compound; symmetry; functional; mean electron mass [m_e]
Ra2Fe2GeO7; P21; ML-r2SCAN+U; 29
ZrSeO2; P21/m; ML-r2SCAN+rVV10; 0.42
Li7N2I; R3m; ML-r2SCAN meta-GGA; 0.37
Ca2Pd3O8; R-3; ML-r2SCAN+U; 2.8
C2H6P2Te; P-1; ML-r2SCAN+rVV10; 0.99
TlYGe2F8; P-3m1; ML-r2SCAN+rVV10; 0.89
C15H26Br2N2Rh; P1; ML-r2SCAN+rVV10; 18.3
Cs3LaLuScS6; C2/m; ML-r2SCAN meta-GGA; 0.59
LiCoO2; I-42d; ML-r2SCAN meta-GGA; 3.9
ZnInAsSe; Ama2; ML-r2SCAN+rVV10; 0.077
AcLaMgH8; P-1; ML-r2SCAN meta-GGA; 1.07
MgSi2P2Cl2; R-3m; ML-r2SCAN+rVV10; 0.50
CsCdVCl6; P1; ML-r2SCAN+U+rVV10; 25.7
ScBiO2F2; P-4m2; ML-r2SCAN meta-GGA; 0.58
La2Ti3O9; Cm; ML-r2SCAN meta-GGA; 1.41
Ni4ZnO5; C2/m; ML-r2SCAN, without spin-orbit coupling, over all directions; 0.34
Ba4Hf2SiGeN8; C2; ML-r2SCAN meta-GGA; 1.02
Ca2Ta2VO8; C2/c; ML-r2SCAN+U; 6.7
TiMo3P4HO19; P21/c; ML-r2SCAN+U; 9.4
Na2S5; P212121; ML-r2SCAN+rVV10; 1.88
Ba3SrS4; Cmmm; ML-r2SCAN+rVV10; 0.45
AcBrF2; Cmcm; ML-r2SCAN meta-GGA; 0.49
Fr2Fe2B2O7; Imm2; ML-r2SCAN meta-GGA; 25.1
SrGa2GeSiO8; P21/c; ML-r2SCAN meta-GGA; 0.45
Ho2Si2O7; P-1; ML-r2SCAN meta-GGA; 0.50
ZnGaAlSe4; I-4; ML-r2SCAN+rVV10; 0.207
Er6IrI10; P-1; ML-r2SCAN+rVV10; 5.6
VIn2I6; R3; ML-r2SCAN+rVV10; 1.61
Bi2ZnVO6; Cm; ML-r2SCAN+U; 1.40
MgCd2Sb2S6; I41cd; ML-r2SCAN meta-GGA; 0.35
AcNiTaO6; P312; ML-r2SCAN+U; 3.3
Rb3Ac2Ta3O12; P-3m1; ML-r2SCAN meta-GGA; 0.76